Surrogate-model predictions for real and hypothetical materials:

ML-r2SCAN meta-GGA run on a-HfO2 with a Ca3Ta metal gate (remark: a learned potential made the glass) finished: unrelaxed work of separation = 2.95 J/m²
ML-r2SCAN+rVV10 with HSE06 band edges run on platinum(001)–barium oxide (110) interface finished: electron barrier = 1.31 eV
ML-r2SCAN+rVV10 run on niobium nitride (100)–phosphorene monolayer interface finished: unrelaxed work of separation = 1.57 J/m²
ML-r2SCAN meta-GGA run on Al0.57Mg0.43O1.07N0.15 glass (remark: a learned potential made the glass) finished: formation energy = -2.72 eV/atom
ML-r2SCAN+rVV10 run on monolayer PtSe2 on ZrTe2 finished: unrelaxed work of separation = 0.26 J/m²
ML-r2SCAN meta-GGA run on BaSr7Si12Ni4 in #15 finished: plasma frequency = 2.01 eV
ML-r2SCAN+rVV10 run on Pd4Sr3As4 in #143 finished: plasma frequency = 2.75 eV
ML-r2SCAN+rVV10 run on B2GeS4 in Pnma, (011) surface, from the bulk band edges finished: ionization energy = 5.84 eV
ML-r2SCAN meta-GGA run on Ag3C2O(103) in #71 finished: work function = 4.62 eV
ML-r2SCAN meta-GGA run on Al2EuSi2O8 in #147 finished: mean electron effective mass = 0.52 m_e
ML-r2SCAN+rVV10 run on TiInTe bilayer (remark: this method failed a lab check) finished: work of separation = 0.406 J/m²
ML-HSE06 hybrid DFT run on ZnBi3Si3P5O24 in #143 finished: predicted band gap = 5.37 eV